Output of a DFT surrogate (not simulated directly)

Crystal; Method; Remark; Ec(second layer) - Ec(first layer) [eV]
Ga0.5In0.5As/AlSb0.625As0.375 heterojunction, coherently strained to (001)-oriented GaP0.5625Sb0.4375; ML-HSE06 with spin–orbit coupling; this method failed a lab check; 0.6